Within ML-DD-RSH-CAM, Mn_V in V2Pd3Se8 in Pbam (remark: further charges may be stable) is found to have a (+1/0) donor level above the valence band of 0.13 eV.
Mg on Na's site in Na2HgSnS4 in I-42m was studied in ML-r²SCAN with HSE06 band edges (remark: further charges may be stable), where its (+1/0) donor level above the valence band equals 2.18 eV.
Within ML-r²SCAN with HSE06 band edges, Cr_Pt in In2As2Pt3Se9 in P1 (remark: further charges may be stable) is found to have a (+1/0) donor level above the valence band of 0.27 eV.
Within ML-DFT-HSE06, O vacancy in Ra4Ta2O9 in P63/m (remark: further charges may be stable) is found to have a (+1/0) donor level above the valence band of 3.80 eV.
Nb_Hf in BaHfN2 in P4/nmm was studied in ML-DFT-HSE06 (remark: further charges may be stable), where its (+1/0) donor level above the valence band equals 2.15 eV.
Y_Cu in copper antimony disulphide (CuSbS2) in Pnma was studied in ML-r²SCAN+rVV10 with HSE06 band edges (remark: further charges may be stable), where its (+1/0) donor level above the valence band equals 1.34 eV.
Co_Si in sinoite (disilicon dinitride oxide) was studied in ML-r²SCAN with HSE06 band edges (remark: further charges may be stable), where its (+1/0) donor level above the valence band equals 0.78 eV.
V_O in In3AlO6 in R-3 was studied in ML-DD-RSH-CAM (remark: further charges may be stable), where its (+1/0) donor level above the valence band equals 3.76 eV.
Within ML-r²SCAN+rVV10 with HSE06 band edges, Te_Zn in HgZn3Te4 in I4_1/a (remark: further charges may be stable) is found to have a (+1/0) donor level above the valence band of 0.41 eV.
S_N in magnesium carbodiimide (MgCN2) in R-3m was studied in ML-DFT-HSE06 (remark: further charges may be stable), where its (+1/0) donor level above the valence band equals 2.83 eV.
Within ML-DFT-HSE06, V_O in KNaSi3H2O8 in P-1 (remark: further charges may be stable) is found to have a (+1/0) donor level above the valence band of 2.75 eV.
As_Cr in YCrSiO5 in C2/c was studied in ML-DD-RSH-CAM (remark: further charges may be stable), where its (+1/0) donor level above the valence band equals 3.85 eV.